Rough figures, taken from calculations and perturbed at random.

Approximate HSE06+SOC conduction band step from Al0.4375Ga0.5625As0.6875P0.3125 to Ge for the interface of Al0.4375Ga0.5625As0.6875P0.3125 with Ge on GaAs(110) (remark: this method failed a lab check: barrier for electrons): -0.17 eV.
For C incorporated on the As sublattice at the In0.25Ga0.75As-on-GaAs(001) interface (0.78×10¹⁴ cm⁻²), we find the approximate r²SCAN dopant energy at the interface relative to that in bulk In0.25Ga0.75As to be 0.0 eV.
The dopant segregation energy referenced to the bulk for the P dopant occupying Si site 1 in layer 1 of an amorphous Ti0.33(Si,Ge)0.67 contact to Si0.5Ge0.5 (2 Ge and 2 Si nearest neighbors, sample 2), according to approximate r²SCAN (Ansatz, unrelaxed, k points: 2), is about -0.81 eV.
Within the approximate r²SCAN approximation, the energy of the impurity replacing As in the third atomic layer of GaAs with respect to the main interface site for Bi incorporated on the As sublattice at the AlAs-on-GaAs(001) interface (1.56×10¹⁴ cm⁻²) takes the value 0.03 eV.
Result for a H–vacancy defect pair (H_i–V_O) in beta-gallium sesquioxide (C2/m) (remark: the atom fills the vacancy), approximate HSE06 level, metastable trap depth Ec − Et (+1/+2): about 2.77 eV.
The approximate HSE06+SOC number for the valence band step from In0.875Ga0.125As to AlAs0.5625Sb0.4375 of the interface of AlAsSb (Sb content 43.75%) with InGaAs (In content 87.5%) on InP(001) is 0.08 eV.
As for a vertical ZrSe2/HfS2 heterostructure of monolayers, the conduction band step from HfS2 to ZrSe2 with approximate r²SCAN+rVV10 with HSE06 band edges comes out at about -0.43 eV.
As for N in place of As at the interface of In0.5Al0.5As on In0.5Ga0.5As(001) (1.44×10¹⁴ per cm²), the energy change on moving the impurity from the interior of In0.5Ga0.5As to the interior of In0.5Al0.5As with approximate r²SCAN comes out at -0.69 eV.
Modelling a Ga–Ca defect pair (Ga_i–Ca_Ga) in β-gallium sesquioxide (C2/m) with approximate HSE06, one finds that the trap level Et − Ev (0/+2) is 4.08 eV.
Note on migration of the Fe interstitial in silicon(IV) oxide (P3_221, α-quartz, charge state +1, unpaired electrons: 3): migration energy (Em) parallel to [0 0 1] with approximate r²SCAN is 0.29 eV.
